Estimates, from a fitted model

For each compound: ML-estimated fundamental band gap [electron volts]; ML-estimated polycrystalline Young's modulus [GPa]
Nd4(SiTe4)3, 0.93 47.2
Ba2LaTaO6, 4.48 126
Rb2Y4HgS8, 2.73 67
ZnAg2SnTe4, 0.78 42.8
ZnMgPb2Se4, 1.62 44.3
In1.27Cu0.5Se2.73, 0.96 42.7
Nb2Cr2PbO12, 1.79 73
Ba2Sr2P2O, 1.37 71
Tl3.95Rb0.05PbSe3, 0.39 39.8
YbVS0.05O3.95, 3.71 152
Ca2BN1.8Si0.2Cl, 3.94 81
CsHoTe4, 0.97 38.8
Sr2TiIrO6, 0.68 139
B5Ba3La3O15, 5.77 95
La2As2Pb2SeO10, 3.34 85
SrMo2SO9, 3.18 58
KLi2As, 1.52 39.0
Zr3Ni3Sn0.2Sb3.8 (I-43d, No. 220), 0.31 168
Na2BeIn2S5O16, 5.02 46.5
Mg0.95Cd0.05Te (P63mc, No. 186), 3.31 33.0
KSc0.25In0.75S2, 2.95 41.1
Cd0.92Mn0.08Br2, 4.21 26.2
ZrLa2O5, 4.97 163
AgAl0.61La0.39O2, 2.94 116
Y2MgMnS6, 1.83 81
GaP0.7Sb0.3, 1.71 115
BiCuOS0.64Se0.36, 0.94 88
BaPrGe0.06Sn1.94S6, 1.52 65
Ce2Br1.5I1.5N, 2.70 41.6
Y2HfSe5, 0.91 94
Sm0.6Pr0.4AsO4, 5.08 139
TbSc3B4O12, 6.07 171